Surrogate-model predictions

surrogate r²SCAN+rVV10 gives cubic ZnGa2O4(111) on orthorhombic InVO4(010) a work per unit area to separate the interface into two free surfaces of 1.18 J/m².

surrogate r²SCAN+rVV10 predicts that Pt(111) on BaF2(110) (fluorite structure) (remark: this method failed a lab check: a work of adhesion's change between two substrates) has a reversible work per unit area to separate the interface into two free surfaces of 0.49 J/m².

surrogate r²SCAN+rVV10 gives C2/m Nb2Se(100) on Fm-3m LaMg3(111) a work per unit area to separate the interface into two free surfaces of 1.7 J/m².

surrogate r²SCAN+rVV10 gives Pm-3m LaMg(100) on Fdd2 Y3Ge5(011) a work per unit area to separate the interface into two free surfaces of 2.69 J/m².

surrogate r²SCAN+rVV10 predicts that cubic YZn(111) on cubic GaSb(110) (remark: this method failed a lab check: work of separation) has a work per unit area to separate the interface into two free surfaces of 2.03 J/m².

surrogate r²SCAN+rVV10 predicts that tetragonal Nb4N5(001) on tetragonal HfSiS(001) has a work per unit area to separate the interface into two free surfaces of 1.05 J/m².

surrogate r²SCAN+rVV10 gives tetragonal Ni3P(100) on cubic Nb3Ge(110) a work per unit area to separate the interface into two free surfaces of 4.7 J/m².

surrogate r²SCAN+rVV10 predicts that P42/mnm MgF2(100) on Fdd2 Ba3P4(100) has a work per unit area to separate the interface into two free surfaces of 1.04 J/m².

surrogate r²SCAN+rVV10 predicts that rhombohedral LiPb(01-12) on hexagonal Tc(10-10) has a work per unit area to separate the interface into two free surfaces of 2.28 J/m².

surrogate r²SCAN+rVV10 gives orthorhombic Ag3Sn(001) on cubic VN(100) a work per unit area to separate the interface into two free surfaces of 1.09 J/m².

surrogate r²SCAN+rVV10 gives cubic ZrN(100) on tetragonal FePd(001) a work per unit area to separate the interface into two free surfaces of 3.6 J/m².

surrogate r²SCAN+rVV10 gives Fm-3m Co(110) on P-6m2 MoP(10-10) a work per unit area to separate the interface into two free surfaces of 3.81 J/m².

surrogate r²SCAN+rVV10 predicts that the Ta(110)/Ta2O5(111) interface (remark: this method failed a lab check: a work of adhesion's change between two substrates) has a reversible work per unit area to separate the interface into two free surfaces of 2.27 J/m².

surrogate r²SCAN+rVV10 predicts that rhombohedral CuAlO2(01-12) on cubic AlAs(100) has a work per unit area to separate the interface into two free surfaces of 1.15 J/m².

surrogate r²SCAN+rVV10 gives cubic YZn(100) on cubic TiC(100) a work per unit area to separate the interface into two free surfaces of 2.68 J/m².

surrogate r²SCAN+rVV10 predicts that the Pt3Sn(111)/β-gallia-type Ga2O3(010) interface (remark: this method failed a lab check: a work of adhesion's change between two substrates) has a reversible work per unit area to separate the interface into two free surfaces of 1.68 J/m².

surrogate r²SCAN+rVV10 gives Cmcm LaRh(010) on Fm-3m PbTe(100) (remark: this method failed a lab check: work of separation) a work per unit area to separate the interface into two free surfaces of 1.33 J/m².

surrogate r²SCAN+rVV10 gives orthorhombic RuGa2(010) on defect chalcopyrite ZnAl2Te4(100) a work per unit area to separate the interface into two free surfaces of 0.92 J/m².

surrogate r²SCAN+rVV10 predicts that Pm-3m FeRh(111) on R-3m Y2C(0001) has a work per unit area to separate the interface into two free surfaces of 3.16 J/m².

surrogate r²SCAN+rVV10 predicts that hexagonal NbN(10-10) on fluorite ThO2(110) (remark: this method failed a lab check: work of separation) has a work per unit area to separate the interface into two free surfaces of 0.92 J/m².

surrogate r²SCAN+rVV10 predicts that monoclinic Pd7Se2(10-1) on tetragonal SrMoO4(001) (remark: this method failed a lab check: work of separation) has a work per unit area to separate the interface into two free surfaces of 0.76 J/m².

surrogate r²SCAN+rVV10 predicts that cementite-type Cr3C(001) on rhombohedral CdCl2(0001) (remark: this method failed a lab check: work of separation) has a work per unit area to separate the interface into two free surfaces of 0.94 J/m².

surrogate r²SCAN+rVV10 predicts that orthorhombic BaGeO3(001) on monoclinic La2Si2O7(001) has a work per unit area to separate the interface into two free surfaces of 0.99 J/m².

surrogate r²SCAN+rVV10 gives hexagonal La10Si8O3(10-10) on hexagonal Cr2AlC(0001) a work per unit area to separate the interface into two free surfaces of 3.1 J/m².